amorphous Ni85P10Ca5 / ML-r2SCAN meta-GGA (remark: a learned potential made the glass) / density 7.90 g/cm³
a-InGeTeSe (atomic ratio In:Ge:Te:Se = 21:4:9:66) / ML-r²SCAN+rVV10 (remark: a learned potential made the glass) / density 5.10 g/cm³
amorphous Si63Mo25Ba12 oxynitride with 58% N / ML-r²SCAN+rVV10 (remark: a learned potential made the glass) / density 4.02 g/cm³
amorphous P40Se30S30 / ML-r²SCAN+rVV10 (remark: a learned potential made the glass) / density 3.01 g/cm³
amorphous La66Si16Ta14Zr4 oxide / ML-r²SCAN+rVV10 (remark: a learned potential made the glass) / density 6.11 g/cm³
a-Hf₁₉.₁Lu₁₂Si₄.₂O₆₄.₇ / ML-r²SCAN+rVV10 (remark: a learned potential made the glass) / density 8.59 g/cm³
a-Ca–Si–Al–O–N (22.3 at.% Ca, 13.1 at.% Si, 8.3 at.% Al, 46.7 at.% O and 9.6 at.% N) / ML-r²SCAN+rVV10 (remark: a learned potential made the glass) / density 2.93 g/cm³
a-Hf–Si–O–N (27.1 at.% Hf, 8.1 at.% Si, 53.8 at.% O and 11 at.% N) / ML-r²SCAN+rVV10 (remark: a learned potential made the glass) / density 8.10 g/cm³
a-Si–W–Al–O–N (13.6 at.% Si, 11.4 at.% W, 11.8 at.% Al, 31.6 at.% O and 31.6 at.% N) / ML-r²SCAN+rVV10 (remark: a learned potential made the glass) / density 5.13 g/cm³
a-Si₂₄.₈Sr₁₂.₈O₆₂.₄ / ML-r²SCAN+rVV10 (remark: a learned potential made the glass) / density 3.18 g/cm³
a-In₃₃.₂P₃.₅La₁.₉O₆₁.₄ / ML-r²SCAN+rVV10 (remark: a learned potential made the glass) / density 6.48 g/cm³
amorphous FeCoNaSi alloy (atomic ratio Fe:Co:Na:Si = 69:14:11:6) / ML-r2SCAN meta-GGA (remark: a learned potential made the glass) / density 6.48 g/cm³
amorphous Ti48Zr35Al17 oxide / ML-r²SCAN+rVV10 (remark: a learned potential made the glass) / density 4.43 g/cm³
amorphous N56Zn22Sn22 oxide / ML-r²SCAN+rVV10 (remark: a learned potential made the glass) / density 4.50 g/cm³
a-GaInTe (atomic ratio Ga:In:Te = 22:4:74) / ML-r²SCAN+rVV10 (remark: a learned potential made the glass) / density 5.50 g/cm³
a-B₃₆.₇Ti₂.₈O₆₀.₆ / ML-r²SCAN+rVV10 (remark: a learned potential made the glass) / density 2.05 g/cm³
amorphous Al oxynitride with 54% N / ML-r²SCAN+rVV10 (remark: a learned potential made the glass) / density 3.08 g/cm³
a-AgTeSe (atomic ratio Ag:Te:Se = 11:81:8) / ML-r²SCAN+rVV10 (remark: a learned potential made the glass) / density 6.14 g/cm³
a-AsSe (atomic ratio As:Se = 31:69) / ML-r²SCAN+rVV10 (remark: a learned potential made the glass) / density 4.37 g/cm³
amorphous Zr41Hf32Ba27 oxynitride with 26% N / ML-r²SCAN+rVV10 (remark: a learned potential made the glass) / density 6.56 g/cm³
a-Ta₂₂.₃₆Ge₅.₁₄Pb₁.₈₁Ti₀.₉₁O₆₉.₇₉ / ML-r²SCAN+rVV10 (remark: a learned potential made the glass) / density 6.93 g/cm³
amorphous Ag75Ge5S20 / ML-r²SCAN+rVV10 (remark: a learned potential made the glass) / density 7.93 g/cm³
a-Hf–Al–O–N (32.6 at.% Hf, 4.4 at.% Al, 45.4 at.% O and 17.6 at.% N) / ML-r²SCAN+rVV10 (remark: a learned potential made the glass) / density 9.32 g/cm³
a-SiTe (atomic ratio Si:Te = 58:42) / ML-r²SCAN+rVV10 (remark: a learned potential made the glass) / density 3.91 g/cm³